Estimates from a network trained on simulations for materials that may not exist (not calculations)

interface between Nb₂AlC and GaN(10-10) by ML-DFT-r2SCAN → interface energy 0.28 J/m²
ScIn3 on β-Ga2O3(-201) by ML-DFT-r2SCAN → interface energy -2.64 J/m²
interface between HfC and AlAs(001) by ML-DFT-r2SCAN → interface energy 1.11 J/m²
interface between CuSe₂ and ZnTe(001) by ML-DFT-r2SCAN → interface energy 0.21 J/m²
interface between ScGa₃ and AlN(000-1) by ML-DFT-r2SCAN → interface energy 1.45 J/m²
ZrCr2 on Ge(001) by ML-DFT-r2SCAN → interface energy -0.11 J/m²
Yb3Si5 on GaAs(001) by ML-DFT-r2SCAN → interface energy 0.05 J/m²
ScAl3 on Ga2AsP(110) by ML-DFT-r2SCAN → interface energy 0.55 J/m²
ScPt on diamond(110) by ML-DFT-r2SCAN → interface energy 3.55 J/m²
interface between La₅Si₃ and SiGe(110) by ML-DFT-r2SCAN → interface energy -0.19 J/m²
interface between VNi₃ and InAs(100) by ML-DFT-r2SCAN → interface energy 0.90 J/m²
interface between Ti₂N and BP(001) by ML-DFT-r2SCAN → interface energy 1.35 J/m²
interface between Ga and In₂AsP(001) by ML-DFT-r2SCAN → interface energy 0.40 J/m²
TiFe on Ge(110) by ML-DFT-r2SCAN → interface energy 0.73 J/m²
interface between HfMo₂ and Si(111), with interfacial Zn by ML-DFT-r2SCAN → interface energy 0.28 J/m²
interface between NiAs and ZnSe(110) by ML-DFT-r2SCAN → interface energy 1.09 J/m²
interface between TiC and CdS(10-10) by ML-DFT-r2SCAN → interface energy 0.15 J/m²
RuB2 on 3C-SiC(001) by ML-DFT-r2SCAN → interface energy 2.05 J/m²
interface between Ga and 3C-SiC(100) by ML-DFT-r2SCAN → interface energy 1.59 J/m²
VRh on InAlAs2(001) by ML-DFT-r2SCAN → interface energy 0.46 J/m²
TaB on AlGaSb2(110) by ML-DFT-r2SCAN → interface energy 1.76 J/m²
interface between Cu₂As and SiGe(110) by ML-DFT-r2SCAN → interface energy 0.48 J/m²
interface between TiPdGe and 4H-SiC(0001) by ML-DFT-r2SCAN → interface energy 1.26 J/m²
interface between PdSn and GaSb(110) by ML-DFT-r2SCAN → interface energy 0.57 J/m²
interface between Cr₃Si and F-terminated diamond(110) by ML-DFT-r2SCAN → interface energy -2.12 J/m²
interface between YRh₅ and ZnO(0001) by ML-DFT-r2SCAN → interface energy -1.16 J/m²
interface between PdSi and InAs(110) by ML-DFT-r2SCAN → interface energy 0.64 J/m²
interface between NbN and GaP(100) by ML-DFT-r2SCAN → interface energy 0.68 J/m²
CuGa2 on Si(001) by ML-DFT-r2SCAN → interface energy 0.85 J/m²
interface between Ti₂AlC and Ge(110) by ML-DFT-r2SCAN → interface energy -0.22 J/m²
interface between NbO and BP(001) by ML-DFT-r2SCAN → interface energy -0.45 J/m²
interface between VB and Ge(100) by ML-DFT-r2SCAN → interface energy 2.19 J/m²